Estimates, from a fitted model

For each compound: ML-estimated mean atomic volume [Å³]; ML-estimated tensile modulus [GPa]; ML-estimated Debye characteristic temperature [K]; ML-estimated shear modulus [GPa]
Ag₃PO₀.₂₈Se₃.₇₂ = 23.4 28 151 10.4
Fe3 O9 Sr3 Y1 = 13.05 160 446 62
Co1 O9 Rh2 Sr2 Tl2 = 12.80 130 308 48.8
Bi1 Co4 Dy1 = 15.40 130 255 46.5
Ir4 Si4 Sr3 = 20.0 130 263 49.0
I3 Ni2 Si3 = 24.4 50 211 19.0
cubic Cr1 F6 Hf1 (No. 225) = 16.79 79 310 30.4
B1 C4 Hg1 O4 = 14.53 25 229 9.7
F16 Ga3 Mn2 Na3 = 12.83 67 381 26.8
Nb₃Rb₂Br₃.₆Cl₅.₄ = 27.1 27 163 10.3
Br9 Rb3 Tm2 = 34.9 20 135 7.9
Sr3CoRu2O9 = 12.38 140 381 52
Li1 Ni1 O6 W1 Y1 = 10.78 180 459 71
F3 O2 Rb2 V1 = 17.51 32 231 12.6
Cs2LaBr5 (Pnma) = 38.7 19 133 7.4
BaHgSiSe4 = 28.9 41 173 15.8